Formula; Symmetry; Case; Method; Valence band maximum below the vacuum level [eV]
Na2ZnBr4; Pnma; (001) face, from the bulk band edges; ML-HSE; 7.74